{"compound": "In₀.₃₇₅Al₀.₃₁₂₅Ga₀.₃₁₂₅As/GaAs heterostructure, (001) orientation, at the in-plane lattice constant of GaAs", "method": "ML-HSE06 + SOC", "remark": "this method failed a lab check", "conduction band offset Ec(GaAs) − Ec(In₀.₃₇₅Al₀.₃₁₂₅Ga₀.₃₁₂₅As) [eV]": 0.0}
{"compound": "In0.125Al0.875As0.8125P0.1875/In0.25Al0.75As on AlAs0.4375P0.5625(001)", "method": "ML-HSE06 + SOC", "remark": "this method failed a lab check", "conduction band offset Ec(In₀.₂₅Al₀.₇₅As) − Ec(In₀.₁₂₅Al₀.₈₇₅As₀.₈₁₂₅P₀.₁₈₇₅) [eV]": 0.0}
{"compound": "Zn₀.₃₇₅Cd₀.₆₂₅Se/HgS heterostructure, (001) orientation, at the in-plane lattice constant of InP", "method": "ML-HSE06 + SOC", "remark": "this method failed a lab check", "conduction band offset Ec(HgS) − Ec(Zn₀.₃₇₅Cd₀.₆₂₅Se) [eV]": -1.0}
{"compound": "Ge/AlSb heterostructure, (001) orientation, at the in-plane lattice constant of Si", "method": "ML-HSE06 + SOC", "remark": "this method failed a lab check", "conduction band offset Ec(AlSb) − Ec(Ge) [eV]": -0.3}
{"compound": "AlN/In₀.₁₂₅Al₀.₃₇₅Ga₀.₅N heterostructure, (101̄0) orientation, at the in-plane lattice constant of GaN", "method": "ML-HSE06 + SOC", "remark": "this method failed a lab check", "conduction band offset Ec(In₀.₁₂₅Al₀.₃₇₅Ga₀.₅N) − Ec(AlN) [eV]": -1.2}
{"compound": "InP/Zn₀.₃₇₅Cd₀.₃₁₂₅Mg₀.₃₁₂₅Se heterostructure, (001) orientation, at the in-plane lattice constant of InP", "method": "ML-HSE06 + SOC", "remark": "this method failed a lab check", "conduction band offset Ec(Zn₀.₃₇₅Cd₀.₃₁₂₅Mg₀.₃₁₂₅Se) − Ec(InP) [eV]": 0.2}
{"compound": "Zn₀.₃₁₂₅Mg₀.₆₈₇₅S/GaAs heterostructure, (001) orientation, at the in-plane lattice constant of GaAs", "method": "ML-HSE06 + SOC", "remark": "this method failed a lab check", "conduction band offset Ec(GaAs) − Ec(Zn₀.₃₁₂₅Mg₀.₆₈₇₅S) [eV]": -0.4}
{"compound": "Zn0.1875Cd0.8125S/Zn0.3125Mg0.6875S on ZnSe(110)", "method": "ML-HSE06 + SOC", "remark": "this method failed a lab check", "conduction band offset Ec(Zn₀.₃₁₂₅Mg₀.₆₈₇₅S) − Ec(Zn₀.₁₈₇₅Cd₀.₈₁₂₅S) [eV]": 1.0}
{"compound": "Al₀.₁₈₇₅Ga₀.₈₁₂₅P/InAs heterostructure, (110) orientation, at the in-plane lattice constant of InP", "method": "ML-HSE06 + SOC", "remark": "this method failed a lab check", "conduction band offset Ec(InAs) − Ec(Al₀.₁₈₇₅Ga₀.₈₁₂₅P) [eV]": -0.4}
{"compound": "Zn₀.₁₈₇₅Cd₀.₈₁₂₅Se/InAs heterostructure, (110) orientation, at the in-plane lattice constant of InAs", "method": "ML-HSE06 + SOC", "remark": "this method failed a lab check", "conduction band offset Ec(InAs) − Ec(Zn₀.₁₈₇₅Cd₀.₈₁₂₅Se) [eV]": -0.3}
{"compound": "Hg₀.₁₈₇₅Mg₀.₈₁₂₅Se/GaAs₀.₁₂₅Sb₀.₈₇₅ heterostructure, (001) orientation, at the in-plane lattice constant of GaSb", "method": "ML-HSE06 + SOC", "remark": "this method failed a lab check", "conduction band offset Ec(GaAs₀.₁₂₅Sb₀.₈₇₅) − Ec(Hg₀.₁₈₇₅Mg₀.₈₁₂₅Se) [eV]": 0.0}
{"compound": "Si₀.₉₆₈₇₅Ge₀.₀₃₁₂₅/Si₀.₂₁₈₇₅Ge₀.₆₈₇₅Sn₀.₀₉₃₇₅ heterostructure, (110) orientation, at the in-plane lattice constant of GaAs", "method": "ML-HSE06 + SOC", "remark": "this method failed a lab check", "conduction band offset Ec(Si₀.₂₁₈₇₅Ge₀.₆₈₇₅Sn₀.₀₉₃₇₅) − Ec(Si₀.₉₆₈₇₅Ge₀.₀₃₁₂₅) [eV]": 0.4}